Machine-learning estimates, not calculations

We ran ML-estimated HSE on La replacing Hf complexed with a Hf monovacancy in monoclinic HfO2 (remark: shallow levels aren't counted) and found that its charge-state transition level (-/0) referenced to the VBM is 1.12 eV.
We ran ML-HSE on Ni replacing C complexed with P replacing Si in 3C-SiC [F-43m, no. 216] (remark: shallow levels aren't counted) and found that its charge-state transition level (+/2+) referenced to the VBM is 0.46 eV.